Estimates from a network trained on simulations for real and hypothetical materials.

With ML-HSE06 on a learned potential's paths, we obtain for O diffusion via vacancies in monoclinic K1 Li1 O5 Si2 (space group P21) (ion charge: -2, path: the easiest) an activation energy for migration of 0.80 eV. Calculations on O diffusion via vacancies in orthorhombic Ge7 O16 Ti1 (space group Immm) (ion charge: -2, path: the easiest) with ML-r²SCAN on a learned potential's paths yield an activation energy for migration of 1.49 eV. Calculations on Sn hopping between interstitial positions in tetragonal O3 Sn1 Sr1 (space group I4/mcm) (ion charge: 2, path: the easiest) with ML-HSE06 on a learned potential's paths yield an activation energy for migration of 0.93 eV. Calculations on Cu hopping between interstitial positions in monoclinic As3 Ba1 Cu2 Ta1 (space group Pm) (ion charge: 3, path: the easiest) with ML-HSE06 on a learned potential's paths yield an activation energy for migration of 0.41 eV. With ML-HSE06 on a learned potential's paths, we obtain for Zn diffusion via vacancies in orthorhombic Fe4 H12 O3 Zn3 (space group Cmc21) (ion charge: 2, path: the easiest) an activation energy for migration of 0.81 eV. Calculations on Li migration by the interstitial mechanism in LiVSi2O6 (space group C2/c) (charge: 1, path: the easiest) with ML-r²SCAN+U on a learned potential's paths yield an activation energy for migration of 0.58 eV. Calculations on Mg diffusion via vacancies in trigonal As18 Mg1 Sr9 Te9 (space group P3m1) (path: the easiest) with ML-r²SCAN on a learned potential's paths yield an activation energy for migration of 1.40 eV. Calculations on Zn migration by the vacancy mechanism in ZnSc2Te4 (space group I-4) (charge: 2, path: the easiest) with ML-r²SCAN+rVV10 on a learned potential's paths yield an activation energy for migration of 0.87 eV. Calculations on Sr hopping between interstitial positions in orthorhombic Ba1 O5 Sn1 Sr2 (space group Immm) (ion charge: 1, path: the easiest) with ML-HSE06 on a learned potential's paths yield an activation energy for migration of 0.55 eV. With ML-r²SCAN on a learned potential's paths, we obtain for O diffusion via vacancies in rhombohedral Ga1 O3 Sc1 (space group R32) (ion charge: -2, path: the easiest) an activation energy for migration of 0.89 eV. Calculations on O diffusion via vacancies in monoclinic Hf1 O2 (space group P21/c) (ion charge: -2, path: the easiest) with ML-r²SCAN on a learned potential's paths yield an activation energy for migration of 0.81 eV. With ML-r²SCAN on a learned potential's paths, we obtain for Ti diffusion via vacancies in triclinic O16 Th1 Ti7 (space group P1) (ion charge: 2, path: the easiest) an activation energy for migration of 1.95 eV.